formula & symmetry & functional & mean linear CTE at 300 K [10⁻⁶/K] \\
\hline
Er2Sc3Fe4Si5 & P3 & ML-r2SCAN meta-GGA & 9.8 \\